Compound	Symmetry	System	Method	Result
LaSb₃O₉	Cmcm	(100) surface plane	an ML model of the study of adsorption in HSE06+D4 (starting from r2SCAN's structures)	adsorption energy of H by HSE06+D4 -1.70 eV
In₃O₂(AsO₃)	P2₁/c	(10-1) surface plane	ML-RPBE	adsorption energy of H by RPBE 0.13 eV
Ti₆Sn₂N	Fm-3m	(111) surface plane	ML-RPBE	adsorption energy of O by RPBE -3.09 eV
ScAs	Fm-3m	(100) surface plane	an ML model of the study of adsorption in HSE06+D4 (starting from r2SCAN's structures)	adsorption energy of H by HSE06+D4 0.81 eV